Neural-network predictions for materials that may not exist (not calculations).

When CuAu(101) on top of CaO(001) is calculated with ML-r2SCAN+rVV10 with HSE06 band edges, the electron injection barrier is 3.16 eV.
We ran ML-HSE06 hybrid DFT on amorphous Sb86Ta14 oxynitride with 24% N (remark: a learned potential made the glass) and found that its estimated E<sub>g</sub> (with band tails) is 2.82 eV.
We ran ML-r2SCAN meta-GGA on Sc<sub>2</sub>HfRu<sub>3</sub>Ge<sub>3</sub> (scandium hafnium ruthenium germanide) (Amm2) and found that its ΔE<sub>f</sub> is -0.85 eV atom⁻¹.
We ran ML-r2SCAN meta-GGA on Yb2Cr2H2SeO12 (Pm) and found that its estimated band gap is 0.31 eV.
We ran ML-r2SCAN meta-GGA on a-SiO<sub>2</sub>/a-HfO<sub>2</sub> (oxide layer: 50% P + 50% Zr) (remark: a learned potential made the glass; this method failed a lab check; the HfO2 is largely crystalline) and found that its ΔV<sub>T</sub> is -0.293 V.
When P63/mmc InGaO3(11-20) on P-6m2 GaSe(0001) is calculated with ML-r2SCAN+rVV10 with HSE06 band edges, the valence band lineup (InGaO<sub>3</sub> measured from GaSe) is -1.25 eV.
When the Ca-Cu-Ag compound Ca<sub>2</sub>Cu<sub>2</sub>Ag (C2/c) is calculated with ML-r2SCAN meta-GGA, the bare plasma frequency ω<sub>pl</sub> is 3.94 eV.
We ran ML-r2SCAN+rVV10 on InSe<sub>3</sub> (indium selenide) (P1) (remark: without LO-TO splitting) and found that its highest-frequency Γ mode without LO–TO splitting is 256 1/cm.
When the (111) surface of YFe4B4 (P42/n) is calculated with ML-r2SCAN meta-GGA, the E<sub>vac</sub> − E<sub>F</sub> is 4.14 eV.
We ran ML-r2SCAN+rVV10 on ZrSi(010) [Cmcm] on PbF<sub>2</sub>(110) [Fm-3m] (remark: this method failed a lab check) and found that its W<sub>sep</sub> is 1.10 J m-2.
When Pt substituting for O (PtO) in Mg<sub>2</sub>ZnO<sub>3</sub> (magnesium zinc oxide) (P-3m1) is calculated with ML-HSE06 hybrid DFT (remark: further charges may be stable), the E(+/0) - E<sub>VBM</sub> is 2.34 eV.
When a TiRu(110) [Pm-3m]/BaZnO<sub>2</sub>(0001) [P3<sub>1</sub>21] stack, lattice match 2 is calculated with ML-r2SCAN+rVV10 with HSE06 band edges (remark: this method failed a lab check), the electron injection barrier is 0.67 eV.
We ran ML-r2SCAN+rVV10 with HSE06 band edges on the BaSiO<sub>3</sub>(001) [P2<sub>1</sub>2<sub>1</sub>2<sub>1</sub>]/Mg<sub>3</sub>NF<sub>3</sub>(100) [Pm-3m] interface and found that its valence band lineup (BaSiO<sub>3</sub> measured from Mg<sub>3</sub>NF<sub>3</sub>) is -1.76 eV.
When Si<sub>22.8</sub>Sc<sub>8.4</sub>Al<sub>6.8</sub>O<sub>49</sub>N<sub>13</sub> glass is calculated with an ML model of a learned potential, the mass density is 2.81 g/cm^3.
When Sn<sub>3</sub>Ni<sub>2</sub>In<sub>3</sub>AlZr<sub>2</sub> (Cmcm) is calculated with ML-r2SCAN meta-GGA, the ΔE<sub>f</sub> is -0.34 eV atom⁻¹.
When a PdRe electrode on Al<sub>2</sub>O<sub>3</sub> is calculated with ML-r2SCAN meta-GGA (remark: a learned potential made the glass), the work of separation with slabs frozen at the interface geometry is 1.10 J m-2.